Estimates, from a fitted model

Columns: ML-estimated bandgap [eV]; ML-estimated highest Γ-point phonon frequency [cm⁻¹]; ML-estimated static dielectric constant; ML-estimated bulk modulus K [gigapascals]; ML-estimated modulus of elasticity [GPa]
Lu0.35Tb0.65VO4: 3.56 898 11 130 140
SbCl<sub>6</sub>: 2.84 415 4.9 7.5 12
InAl<sub>2</sub>O<sub>4</sub>Cl: 4.91 857 9 110 140
Cs2Sn3 [I-4m2]: 0.62 171 17 15 21
Ni<sub>0.01</sub>Mn<sub>2.99</sub>Ta<sub>2</sub>O<sub>8</sub>: 3.10 812 17 160 160
HfGa<sub>4</sub>Hg<sub>2</sub>Te<sub>10</sub>: 1.00 241 18 31 43
Cu<sub>3</sub>NbS<sub>3.88</sub>Se<sub>0.12</sub>: 2.56 432 6.2 43 63
Si<sub>2</sub>Ag<sub>2</sub>Sn<sub>3</sub>Se<sub>8</sub>: 1.64 409 23 30 37
Bi<sub>0.36</sub>Y<sub>0.64</sub>VO<sub>4</sub>: 2.73 900 22 120 110
Bi<sub>3</sub>DyTeO<sub>9</sub>: 2.69 725 33 100 120
RbY(WO<sub>3</sub>)<sub>2</sub>: 0.85 760 16 170 200
SrH<sub>2</sub>Cu<sub>2</sub>O<sub>4</sub>: 2.23 2505 11 66 90
Tb<sub>0.56</sub>Lu<sub>0.44</sub>VS<sub>4</sub> [I4<sub>1</sub>/amd, No. 141]: 1.53 481 12 61 60
Cd<sub>4</sub>Sb<sub>2</sub>Br<sub>3</sub>: 1.87 186 15 29 30
CsSnBr<sub>2</sub>F: 2.72 299 15 14 20
CrCsO7V2: 1.86 959 9 54 78
Ba<sub>0.2</sub>Sr<sub>3.8</sub>Ti<sub>3</sub>O<sub>10</sub>: 3.36 737 190 150 220
Na<sub>0.9</sub>K<sub>0.1</sub>GeN: 2.23 673 11 66 100
CsCu<sub>2</sub>BrF<sub>2</sub>: 3.42 387 6.5 19 24
Sc<sub>0.96</sub>Er<sub>0.04</sub>CuCa<sub>0.05</sub>O<sub>2</sub>: 3.94 716 12 140 130
As<sub>2</sub>Be<sub>3</sub>O<sub>8</sub>: 5.82 1082 6.0 77 130
SrBi<sub>6</sub>As<sub>3.2</sub>P<sub>0.8</sub>S<sub>20</sub>: 1.50 500 38 31 38
La<sub>2</sub>Mn<sub>2</sub>S<sub>2</sub>O<sub>3</sub>: 1.74 506 26 90 120
Zr<sub>0.69</sub>Cd<sub>0.31</sub>O<sub>2</sub>: 4.24 741 20 170 180
RbYTe<sub>2.85</sub>Ir<sub>0.15</sub>O<sub>8</sub>: 2.47 791 15 40 56
CaCeS3 [Pnma]: 2.09 349 17 60 71
BaMn<sub>1.85</sub>Zn<sub>0.15</sub>P<sub>2</sub>: 0.84 318 22 55 90
BaCdGeSe<sub>4</sub>: 2.55 297 10 30 40
Mg<sub>0.2</sub>Ni<sub>0.8</sub>O: 3.91 508 11 180 250
Lu<sub>1.96</sub>Dy<sub>0.04</sub>O<sub>3</sub>: 5.61 634 12 160 190
Y<sub>4</sub>InSbS<sub>9</sub>: 1.96 373 20 63 76
RbNaTaOF<sub>5</sub>: 5.84 907 7.7 29 40